Values estimated by a neural network (not calculations)

Calculations on an Al antisite on the Li site (Al_Li) in Li2AlSeS2 (space group Imm2, No. 44) with ML-r2SCAN with HSE06 band edges (remark: further charges may be stable) yield a transition level above valence band (0/-1) of 2.27 eV. With ML-hybrid DFT (HSE06), we obtain for Se on Cl's site in CsZn2(BO3)Cl2 (space group R32) (remark: further charges may be stable) a transition level above valence band (0/-1) of 3.07 eV. With ML-r2SCAN with HSE06 band edges, we obtain for a N vacancy defect (Vac_N) in Ge2ON2 (space group Cmc2_1, No. 36) (remark: further charges may be stable) a transition level above valence band (0/-1) of 2.87 eV. With ML-DD-RSH-CAM, we obtain for a Sc antisite on the Si site (Sc_Si) in Sc2SiWO8 (space group P2_1/c, No. 14) (remark: further charges may be stable) a transition level above valence band (0/-1) of 1.87 eV. Calculations on substitutional Ga on the W site (Ga_W) in tungsten diselenide (space group P4_2/nmc, No. 137) with ML-hybrid DFT (HSE06) (remark: further charges may be stable) yield a transition level above valence band (0/-1) of 0.56 eV. With ML-r2SCAN with HSE06 band edges, we obtain for Rh on Cs's site in CsRbZn2Bi2 (space group P-43m) (remark: further charges may be stable) a transition level above valence band (0/-1) of 0.20 eV. With ML-r2SCAN+rVV10 with HSE06 band edges, we obtain for N on Se's site in TlNbSe3 (space group P21/c) (remark: further charges may be stable) a transition level above valence band (0/-1) of 0.06 eV. Calculations on substitutional Sn on the As site (Sn_As) in BaMgAsF (space group P4/nmm, No. 129) with ML-r2SCAN with HSE06 band edges (remark: further charges may be stable) yield a transition level above valence band (0/-1) of 1.12 eV. With ML-r2SCAN+rVV10 with HSE06 band edges, we obtain for substitutional As on the Te site (As_Te) in InGa2Te3 (space group C2/m, No. 12) (remark: further charges may be stable) a transition level above valence band (0/-1) of 0.09 eV. Calculations on C on O's site in SrBiO2Br (space group Cmcm) with ML-r2SCAN with HSE06 band edges (remark: further charges may be stable) yield a transition level above valence band (0/-1) of 2.52 eV. Calculations on a Se vacancy defect (Vac_Se) in YAsSe3 (space group P2_1/m, No. 11) with ML-DD-RSH-CAM (remark: further charges may be stable) yield a transition level above valence band (0/-1) of 1.17 eV. Calculations on substitutional Au on the Mg site (Au_Mg) in olivine-type Mg2SiSe4 with ML-r2SCAN with HSE06 band edges (remark: further charges may be stable) yield a transition level above valence band (0/-1) of 1.33 eV. With ML-hybrid DFT (HSE06), we obtain for substitutional Ni on the Nb site (Ni_Nb) in Cu6TaNbSe8 (space group F-43m, No. 216) (remark: further charges may be stable) a transition level above valence band (0/-1) of 0.92 eV. Calculations on a Ca antisite on the Y site (Ca_Y) in CaY2O4 (space group Pnma, No. 62) with ML-hybrid DFT (HSE06) (remark: further charges may be stable) yield a transition level above valence band (0/-1) of 0.58 eV. With ML-r2SCAN with HSE06 band edges, we obtain for substitutional Mg on the In site (Mg_In) in lanthanum indate (space group P6_3cm, No. 185) (remark: further charges may be stable) a transition level above valence band (0/-1) of 1.11 eV. With ML-r2SCAN+rVV10 with HSE06 band edges, we obtain for substitutional Tl on the Hg site (Tl_Hg) in HgZn3S4 (space group Amm2, No. 38) (remark: further charges may be stable) a transition level above valence band (0/-1) of 1.96 eV.